# Learned estimates of DFT results for known or invented materials (not first-principles results)

We ran ML-r2SCAN+U on HgNi6Fe4Ca4O17 in #15 and found that its mean linear thermal expansion at 300 K is 9 ppm/K. When CuH2Se2O6 in #1 is calculated with ML-DFT-r2SCAN, the mean linear thermal expansion at 300 K is 16 ppm/K. When V7TaU3B6C6 in #81 is calculated with ML-r2SCAN, quasi-harmonic to first order, the mean linear thermal expansion at 300 K by r2SCAN is 6 10⁻⁶/K. When Al2LiPS2 in #58 is calculated with ML-r2SCAN+rVV10, the mean linear thermal expansion at 300 K is 8 ppm/K. When NbHf14C8 in #62 is calculated with ML-r2SCAN, quasi-harmonic to first order, the mean linear thermal expansion at 300 K by r2SCAN is 5 10⁻⁶/K. When Sn3Y5Ge in #193 is calculated with ML-DFT-r2SCAN, the mean linear thermal expansion at 300 K is 12 ppm/K. We ran ML-r2SCAN, quasi-harmonic to first order on Co3Ag in #69 and found that its mean linear thermal expansion at 300 K by r2SCAN is 15 10⁻⁶/K. When C18H16O3 in #2 is calculated with ML-r2SCAN, quasi-harmonic to first order, the mean linear thermal expansion at 300 K by r2SCAN is 22 10⁻⁶/K. We ran ML-r2SCAN, quasi-harmonic to first order on Ag2Pd5Hf in #139 and found that its mean linear thermal expansion at 300 K by r2SCAN is 13 10⁻⁶/K. When TiFeLaSrBN3 in #129 is calculated with ML-r2SCAN, quasi-harmonic to first order, the mean linear thermal expansion at 300 K by r2SCAN is 9 10⁻⁶/K. We ran ML-DFT-r2SCAN on Zr2CuY in #129 and found that its mean linear thermal expansion at 300 K is 9 ppm/K. We ran ML-DFT-r2SCAN on TiCaSrGeO6 in #7 and found that its mean linear thermal expansion at 300 K is 9 ppm/K.